Estimates, from a fitted model

Table. ML-estimated band gap [eV].
Rb2RuCl6 | 1.7
Al₀.₃₄Ga₀.₉₂Bi₀.₆In₀.₁₄O₃ | 3.1
CdNi2S3 | 0.9
Sc0.4Ga1.6O3 | 5.0
Cu₁.₈₄₃₂Sn₀.₀₇₆₈N₀.₁₈O₀.₉ | 1.9
Ga0.32Dy0.68VO4 | 3.2
MoO1.1Se0.9 | 1.4
Al₀.₄₅Zn₀.₅₉P₀.₄₁S₀.₅₅ | 2.7
Al₀.₁₂Ga₀.₈₈P | 2.3
Ba₃Yb₂MnP₄S₁₇ | 2.3
Rb₂Ba₂Ir₂O₇ | 0.39
K2CdBr4 | 4.3
Se₀.₀₃S₀.₉₇ | 2.6
Cs₀.₀₉K₀.₉₁AsS₂ | 2.3
FeBi(SeS₃)₃ | 1.2
Si₂H₁₀C₆O₇ | 6.3